According to ML-r2SCAN+rVV10, bilayer LiW2O2Br6 (remark: this method failed a lab check) has a W_sep of 0.243 J/m2.
At the ML-r2SCAN+rVV10 level, bilayer TcTe2 (remark: this method failed a lab check) shows a W_sep of 0.329 J/m2.
At the ML-r2SCAN+rVV10 level, bilayer GeAsSe (remark: this method failed a lab check) shows a W_sep of 0.272 J/m2.
According to ML-r2SCAN+rVV10, bilayer In2Se5 (remark: this method failed a lab check) has a W_sep of 0.317 J/m2.